Learned estimates of DFT results (not first-principles results)

Task: estimate the ML-r²SCAN result for ordered PdIn$_{0.25}$Al$_{0.75}$ (R$\bar{3}$m, No. 166).
Answer: mean imaginary part of the interband dielectric function from 800 to 2500 nm 5